Task: estimate the ML-r2SCAN shifted to the HSE06 gap result for CuRhGeO4 (Imma, no. 74).
Answer: birefringence at long wavelengths 0.097

Q: What does ML-r2SCAN shifted to the HSE06 gap give for Rb3Pa3V6MoO27 (P4/mmm, no. 123)?
A: The birefringence at long wavelengths is 0.0201.

Q: What does ML-r2SCAN shifted to the HSE06 gap give for Ta2O5 (tantalum pentoxide) (Pmmn, no. 59)?
A: The birefringence at long wavelengths is 0.224.

Q: What does ML-r2SCAN+rVV10 shifted to the HSE06 gap give for ordered SrTe0.5Se0.5 (R-3m, no. 166)?
A: The birefringence at long wavelengths is 0.0033.